A fitted model's guesses for materials that may not exist (not first-principles results):

[ML-r2SCAN+rVV10] LaY3P4S16 (001) (space group P21212): E_surf = 0.3 J/m^2
[ML-r²SCAN] Li3FeSi2Se7 (10-1) (space group P21): E_surf = 0.2 J/m^2
[ML-r2SCAN+rVV10] Ba2Ca2Sb2S (space group I4/mmm), (101) surface: E_surf = 0.7 J/m^2
[ML-r²SCAN] Zr3V4Fe2 (010) (space group P-1): E_surf = 2.3 J/m^2